Au(111)/FeP2(001) contact / ML-r2SCAN+rVV10 with HSE06 band edges (remark: this method failed a lab check) / barrier height Φ_Bn 0.83 eV
amorphous Te-As-Sb-Si (28 at.% As, 16 at.% Sb and 11 at.% Si, balance Te) / ML-r2SCAN+D3 (remark: a learned potential made the glass) / ΔE_f 0.06 eV atom⁻¹
potassium metathiosilicate (K2SiS3) (C2/c, no. 15) / ML-r2SCAN and r2SCAN+rVV10 / high-frequency relative permittivity 3.51
SrCoMg2 (Cmcm), (010) surface / ML-r2SCAN / surface energy 0.54 J/m²
Na2CrH2F8 (P21/c, no. 14) / ML-HSE06 / high-frequency relative permittivity 2.03
RhBO3 (Cc, no. 9), (221) slab, from the bulk band edges / ML-HSE06 / VBM depth below vacuum 7.36 eV
AlInN2(100) [wurtzite (11-20)]/Lu2WO6(100) heterojunction / ML-r2SCAN+rVV10 with HSE06 band edges / ΔE_v (AlInN2 relative to Lu2WO6) 2.53 eV
C9H9Br2NO (P-1, no. 2) / ML-r2SCAN+rVV10 / m_e* 5.1 m_0